# Predictions of a model fitted to DFT for known or invented materials (not simulated directly)

Calculations on interstitial Co (Co_i) in B2C18O4F12 [P21/c] with an ML model of the study of a defect (r2SCAN+rVV10, against HSE06's band edges) (remark: further charges may be stable) yield a defect formation energy (DFE) with EF at the center of the band gap, under defect-favoring growth conditions of 3.45 eV.